LiGaO$_2$(010) covered by Cu$_3$Au(111) / ML-r2SCAN+rVV10 with HSE06 band edges / φ$_{Bn}$: 1.88 eV
PbWO$_4$(101) covered by NiAl(110) / ML-r2SCAN+rVV10 with HSE06 band edges / φ$_{Bn}$: 1.74 eV
CaTiO$_3$(001) covered by Au(001) / ML-r2SCAN+rVV10 with HSE06 band edges / φ$_{Bn}$: 0.78 eV
La-ended La$_2$SiO$_5$(010) covered by Bi(0001) / ML-r2SCAN+rVV10 with HSE06 band edges / φ$_{Bn}$: 2.87 eV
Pb(001) on MgTiO3(10−14) (ilmenite structure) / ML-r2SCAN+rVV10 with HSE06 band edges / φ$_{Bn}$: 0.95 eV
AlN(10$\bar{1}$0) covered by Co(0001) / ML-r2SCAN+rVV10 with HSE06 band edges / φ$_{Bn}$: 3.05 eV
Si$_2$N$_2$O(110) covered by TiAl(101) / ML-r2SCAN+rVV10 with HSE06 band edges / φ$_{Bn}$: 3.68 eV
NaTaO$_3$(001) covered by Be(0001) / ML-r2SCAN+rVV10 with HSE06 band edges / φ$_{Bn}$: 0.10 eV
MgTiO$_3$(10$\bar{1}$4) covered by Co(0001) / ML-r2SCAN+rVV10 with HSE06 band edges / φ$_{Bn}$: 1.20 eV
Al-ended LiAlO$_2$(101) covered by La(001) / ML-r2SCAN+rVV10 with HSE06 band edges / φ$_{Bn}$: 2.00 eV
MgCO$_3$(10$\bar{1}$4) covered by In(101) / ML-r2SCAN+rVV10 with HSE06 band edges / φ$_{Bn}$: 2.35 eV
TiO2-ended BaTiO$_3$(001) covered by Au(111) / ML-r2SCAN+rVV10 with HSE06 band edges / φ$_{Bn}$: 0.54 eV
TiO2-ended BaTiO$_3$(001) covered by Hf(0001) / ML-r2SCAN+rVV10 with HSE06 band edges / φ$_{Bn}$: -0.09 eV
Y$_2$Si$_2$O$_7$(110) covered by Bi(0001) / ML-r2SCAN+rVV10 with HSE06 band edges / φ$_{Bn}$: 3.09 eV
Na$_2$O(111) covered by Co(0001) / ML-r2SCAN+rVV10 with HSE06 band edges / φ$_{Bn}$: 2.55 eV
CaTiO$_3$(100) covered by Ce(001) / ML-r2SCAN+rVV10 with HSE06 band edges / φ$_{Bn}$: -0.04 eV
Li(110) on ZrSiO4(100) (zircon structure) / ML-r2SCAN+rVV10 with HSE06 band edges / φ$_{Bn}$: 1.06 eV
TiAl(101) on PbO(001) (litharge structure) / ML-r2SCAN+rVV10 with HSE06 band edges / φ$_{Bn}$: 0.57 eV
YPO$_4$(100) covered by Cu(001) / ML-r2SCAN+rVV10 with HSE06 band edges / φ$_{Bn}$: 3.47 eV
Mg-ended KMgF$_3$(001) covered by Ta(110) / ML-r2SCAN+rVV10 with HSE06 band edges / φ$_{Bn}$: 3.54 eV
PbO(001) covered by Pt(001) / ML-r2SCAN+rVV10 with HSE06 band edges / φ$_{Bn}$: 0.95 eV
NaF(001) covered by Pb(001) / ML-r2SCAN+rVV10 with HSE06 band edges / φ$_{Bn}$: 4.11 eV
Mg-ended KMgF$_3$(001) covered by Os(0001) / ML-r2SCAN+rVV10 with HSE06 band edges / φ$_{Bn}$: 5.12 eV
Be(0001) on ZrO2(100) (polar orthorhombic hafnia structure) / ML-r2SCAN+rVV10 with HSE06 band edges / φ$_{Bn}$: 1.31 eV
polar orthorhombic hafnia-type ZrO$_2$(210) covered by CuAu(101) / ML-r2SCAN+rVV10 with HSE06 band edges / φ$_{Bn}$: 2.36 eV
CuPd(110) on LaOCl(001) (matlockite structure) / ML-r2SCAN+rVV10 with HSE06 band edges / φ$_{Bn}$: 1.97 eV
α-cristobalite-type SiO$_2$(001) covered by Bi(0001) / ML-r2SCAN+rVV10 with HSE06 band edges / φ$_{Bn}$: 3.04 eV
Pb-ended PbTiO$_3$(100) covered by Cr(110) / ML-r2SCAN+rVV10 with HSE06 band edges / φ$_{Bn}$: 0.63 eV
Ag(001) on YOF(0001) (rhombohedral oxyfluoride structure) / ML-r2SCAN+rVV10 with HSE06 band edges / φ$_{Bn}$: 2.90 eV
MgSiN$_2$(100) covered by Bi(0001) / ML-r2SCAN+rVV10 with HSE06 band edges / φ$_{Bn}$: 3.26 eV
YVO$_4$(100) covered by W(110) / ML-r2SCAN+rVV10 with HSE06 band edges / φ$_{Bn}$: 0.39 eV
TiO2-ended BaTiO$_3$(001) covered by Ru(0001) / ML-r2SCAN+rVV10 with HSE06 band edges / φ$_{Bn}$: 0.16 eV